A fitted model's guesses for materials that may not exist.

We ran ML-DFT-r2SCAN on V3Mn2C4 (10-12) (space group P-3m1, trigonal) and found that its electron work function is 4.2 eV.
We ran ML-r2SCAN+rVV10 on K2NiF4-type Ba2ZrS4 and found that its incompressibility is 63 GPa.
We ran ML-DFT-r2SCAN on In on top of CdS (0001) and found that its γ_int is -0.1 J/m².
We ran ML-r2SCAN+rVV10 with HSE06 band edges on a HfIr3 (100)/monoclinic HfZrO4 (001) [ferroelectric hafnia (100)] stack (remark: this method failed a lab check) and found that its n-SBH is 1.7 eV.
When Zn2Sn2GeO8 (space group F-43m) is calculated with ML-HSEsol, the estimated band gap is 3.2 eV.
When a-Si13S56Te31 is calculated with ML-r2SCAN+rVV10 (remark: a learned potential made the glass), the density is 3.4 g/cm3.
We ran ML-DFT-r2SCAN on TiPt2Ag (112) (space group I4/mmm, tetragonal) and found that its E_ads of OH (r2SCAN) is -1.1 eV.
When In4GeAs2Te (110) (space group I-4, tetragonal) is calculated with ML-r2SCAN+rVV10, the surface energy σ is 0.7 J/m².
When amorphous Si65W35 oxide is calculated with ML-r2SCAN+rVV10 (remark: a learned potential made the glass), the energy of formation from the elements is -2.6 eV/atom.
We ran ML-r2SCAN+rVV10 on 2L-SrBi2O4 (remark: this method failed a lab check) and found that its work of separation is 0.35 J/m².
We ran ML-DFT-r2SCAN on RbHfPO4 (space group P2_1/m, monoclinic) and found that its hole effective mass is 1.6 m₀.
When amorphous 62SiO2·38HfO2 is calculated with ML-r2SCAN+rVV10 (remark: a learned potential made the glass), the energy of formation from the elements is -3.2 eV/atom.
We ran ML-r2SCAN with HSE06 band edges on substitutional Zr on the O site (Zr_O) in La3CoO6 (space group R-3, rhombohedral) (remark: further charges may be stable) and found that its charge-state transition level (0/-) referenced to the VBM is 2.7 eV.
We ran an ML model of the study of adsorption in HSE06+D4 (starting from r2SCAN's structures) on AlGa2N3 (310) (space group Cmc2_1, orthorhombic) and found that its E_ads(H) from HSE06+D4 is -0.7 eV.
We ran ML-DFT-r2SCAN on BiSc(BO3)2 (space group R-3, rhombohedral) and found that its static dielectric constant is 21.
When ML PtS2 in contact with Re (10-10) is calculated with ML-r2SCAN+rVV10, the unrelaxed work of separation W_sep is 4.5 J/m².